# Estimates from a network trained on simulations (not calculations)

- monoclinic AlTlPCl7 (P2/c): ML-r2SCAN+rVV10 E_coh (SOC) 3.07 eV atom⁻¹
- monoclinic Ba2Nb7Rh2 (C2/m): ML-r²SCAN E_coh (SOC) 5.37 eV atom⁻¹
- monoclinic Ba4AuSn (C2/c): ML-r²SCAN E_coh (SOC) 3.03 eV atom⁻¹
- orthorhombic Ni4SnS2 (Cmcm): ML-r2SCAN+rVV10 E_coh (SOC) 4.43 eV atom⁻¹
- tetragonal Pd9Ag2Sb (P4/mmm): ML-r²SCAN E_coh (SOC) 3.95 eV atom⁻¹
- Rb4La3AlS8 (R-3m): ML-r2SCAN+rVV10 E_coh (SOC) 4.68 eV atom⁻¹
- rhombohedral ZrH2S (R3m): ML-r²SCAN E_coh (SOC) 4.35 eV atom⁻¹
- Cs2Pa4PtBr19Cl3 (P21): ML-r2SCAN+rVV10 E_coh (SOC) 3.74 eV atom⁻¹
- tetragonal HfTa2Si2 (P4/mbm): ML-r²SCAN E_coh (SOC) 6.80 eV atom⁻¹
- rhombohedral SrMg2Ni14Sb2As4 (R-3m): ML-r²SCAN E_coh (SOC) 4.00 eV atom⁻¹
- tetragonal Sc3RhGa2 (P4/mmm): ML-r²SCAN E_coh (SOC) 4.60 eV atom⁻¹
- MnPt3Rh (R3): ML-r²SCAN E_coh (SOC) 5.07 eV atom⁻¹
- monoclinic V6NbNi3 (P2_1/m): ML-r²SCAN E_coh (SOC) 4.93 eV atom⁻¹
- rhombohedral CaGaBi2 (R3m): ML-r²SCAN E_coh (SOC) 2.48 eV atom⁻¹
- orthorhombic Y4MgGe8 (Pmm2): ML-r²SCAN E_coh (SOC) 4.32 eV atom⁻¹
- Ti3CdN (I4/mcm): ML-r²SCAN E_coh (SOC) 4.89 eV atom⁻¹
- monoclinic MgSbCl (C2/m): ML-r2SCAN+rVV10 E_coh (SOC) 3.12 eV atom⁻¹
- BaAl6Sc12 (R-3m): ML-r²SCAN E_coh (SOC) 4.08 eV atom⁻¹
- orthorhombic Hf2ICl5 (Amm2): ML-r2SCAN+rVV10 E_coh (SOC) 4.43 eV atom⁻¹
- In5GaSn (Imma): ML-r²SCAN E_coh (SOC) 2.34 eV atom⁻¹
- triclinic Ca4SiPtSe4S4 (P-1): ML-r²SCAN E_coh (SOC) 4.41 eV atom⁻¹
- triclinic C11H14AuCl4NOSe (P-1): ML-r2SCAN+rVV10 E_coh (SOC) 4.37 eV atom⁻¹
- tetragonal SrY2Ru (P4/mmm): ML-r²SCAN E_coh (SOC) 4.20 eV atom⁻¹
- orthorhombic CsYZnSe3 (Cmcm): ML-r2SCAN+rVV10 E_coh (SOC) 4.09 eV atom⁻¹
- monoclinic Ca2MoO5 (C2/c): ML-r²SCAN E_coh (SOC) 5.81 eV atom⁻¹
- monoclinic Ba2GaTe4 (P2_1/m): ML-r2SCAN+rVV10 E_coh (SOC) 3.65 eV atom⁻¹
- monoclinic Ta7Te12 (C2/m): ML-r2SCAN+rVV10 E_coh (SOC) 4.73 eV atom⁻¹
- triclinic Hf2As2AgIrIn2 (P1): ML-r²SCAN E_coh (SOC) 4.51 eV atom⁻¹
- monoclinic Ga2Al (C2/m): ML-r²SCAN E_coh (SOC) 2.97 eV atom⁻¹
- tetragonal La10Ga15Co5Pt12Au8 (P-4m2): ML-r²SCAN E_coh (SOC) 4.68 eV atom⁻¹
- monoclinic Ba2Sn6GaAl (C2/m): ML-r²SCAN E_coh (SOC) 3.23 eV atom⁻¹
- Sn2SeSO2 (P-1): ML-r2SCAN+rVV10 E_coh (SOC) 4.01 eV atom⁻¹